Estimates for ideal, clean interfaces

ML-estimated r²SCAN+rVV10 gives the cubic C(100)/tetragonal CuGaS2(110) interface a work of separation of 3.2 J/m².
ML-estimated r²SCAN+rVV10 predicts that a Be(0001) coating on CaSnO3(001) (remark: this method failed a lab check: a work of adhesion's change between two substrates) has a work of separation of 2.6 J/m².
ML-estimated r²SCAN+rVV10 predicts that the orthorhombic AuSn4(010)/cubic PrH2(111) interface has a work of separation of 1.3 J/m².
ML-estimated r²SCAN+rVV10 predicts that the tetragonal NbTe4(100)/tetragonal Nb4N5(100) interface has a work of separation of 1.1 J/m².
ML-estimated r²SCAN+rVV10 predicts that the hexagonal Ru(10-10)/hexagonal PdTe(10-11) interface has a work of separation of 2.9 J/m².
ML-estimated r²SCAN+rVV10 predicts that the hexagonal C(0001)/cubic Ir2P(100) interface has a work of separation of 0.8 J/m².
ML-estimated r²SCAN+rVV10 gives a Ba(110) coating on BaO(001) (remark: this method failed a lab check: a work of adhesion's change between two substrates) a work of separation of 0.6 J/m².
ML-estimated r²SCAN+rVV10 gives R32 Ni3Se2(10-11) on P-3m1 CaZn2P2(0001) (remark: this method failed a lab check: work of separation) a work of separation of 0.6 J/m².
ML-estimated r²SCAN+rVV10 gives the rhombohedral MoB2(10-14)/hexagonal WB2(10-12) interface a work of separation of 4.6 J/m².
ML-estimated r²SCAN+rVV10 gives the W(110) (Im-3m)/cubic CuBr(110) interface (remark: this method failed a lab check: work of separation) a work of separation of 1.9 J/m².
ML-estimated r²SCAN+rVV10 gives the tetragonal TiAl3(101)/cubic KF(100) interface (remark: this method failed a lab check: work of separation) a work of separation of 0.5 J/m².
ML-estimated r²SCAN+rVV10 gives the cubic Au(111)/cubic VIr3(110) interface a work of separation of 3.3 J/m².
ML-estimated r²SCAN+rVV10 gives the tetragonal FeF2(001)/tetragonal MnF2(100) interface a work of separation of 0.9 J/m².
ML-estimated r²SCAN+rVV10 predicts that the tetragonal FePd(101)/orthorhombic BaCu2Se2(001) interface (remark: this method failed a lab check: work of separation) has a work of separation of 2.1 J/m².
ML-estimated r²SCAN+rVV10 predicts that an Ir(001) coating on HfN(001) (remark: this method has passed no lab check, and failed one on pairs that react) has a work of separation of 4.6 J/m².
ML-estimated r²SCAN+rVV10 gives P63/m Nb3S4(11-20) on P63/mmc TiSe(10-10) a work of separation of 0.7 J/m².
ML-estimated r²SCAN+rVV10 predicts that the cubic NiAl(110)/trigonal Nd2O2Se(0001) interface (remark: this method failed a lab check: work of separation) has a work of separation of 1.1 J/m².
ML-estimated r²SCAN+rVV10 predicts that the hexagonal VB2(10-12)/tetragonal BaO2(110) interface (remark: this method failed a lab check: work of separation) has a work of separation of 3.5 J/m².
ML-estimated r²SCAN+rVV10 predicts that Pnma Sr2Ge(001) on P63mc MgTe(11-20) has a work of separation of 0.8 J/m².
ML-estimated r²SCAN+rVV10 predicts that the orthorhombic MgSiN2(120)/cubic ZnRh2O4(111) interface has a work of separation of 2.9 J/m².
ML-estimated r²SCAN+rVV10 gives the hexagonal Ru(0001)/rhombohedral BaNiF6(11-20) interface (remark: this method failed a lab check: work of separation) a work of separation of 2.1 J/m².
ML-estimated r²SCAN+rVV10 gives a Pd(001) coating on ScB2(10−11) (remark: this method has passed no lab check, and failed one on pairs that react) a work of separation of 3.9 J/m².
ML-estimated r²SCAN+rVV10 predicts that the rhombohedral NaRhO2(0001)/SnSe(100) (Pnma) interface has a work of separation of 0.7 J/m².
ML-estimated r²SCAN+rVV10 gives the cubic PtSn2(110)/cubic AgI(110) interface (remark: this method failed a lab check: work of separation) a work of separation of 0.6 J/m².
ML-estimated r²SCAN+rVV10 predicts that the tetragonal Zr2Si(001)/rhombohedral NiS(02-21) interface has a work of separation of 4.2 J/m².
ML-estimated r²SCAN+rVV10 predicts that the hexagonal Ti2InN(0001)/monoclinic NbSb2(001) interface has a work of separation of 4 J/m².
ML-estimated r²SCAN+rVV10 predicts that the cubic SrTiO3(110)/cubic AgI(110) interface has a work of separation of 0.4 J/m².
ML-estimated r²SCAN+rVV10 predicts that the hexagonal C(0001)/tetragonal Mo5Ge3(110) interface has a work of separation of 0.5 J/m².
ML-estimated r²SCAN+rVV10 gives Fd-3m ZnAl2O4(110) on Pnma NdScO3(100) a work of separation of 3 J/m².
ML-estimated r²SCAN+rVV10 predicts that P6422 TaSi2(10-11) on Pnma Fe3C(010) has a work of separation of 4.4 J/m².
ML-estimated r²SCAN+rVV10 gives the cubic PdSb2(100)/tetragonal Ta2Se(001) interface a work of separation of 0.5 J/m².
ML-estimated r²SCAN+rVV10 predicts that the cubic LuMg(111)/hexagonal AuSn(10-11) interface has a work of separation of 3.2 J/m².